Learned estimates of DFT results for known or invented materials (not simulated directly)

ML-r2SCAN with HSE06's shift run on amorphous Si0.96Ca0.04O1.55N0.27 (remark: a learned potential made the glass; this method failed a lab check) finished: predicted Tauc bandgap E_g = 6.1 eV
ML-DFT-r2SCAN run on Ca21Y7Mg15BRu [Cm] finished: bulk modulus = 27 GPa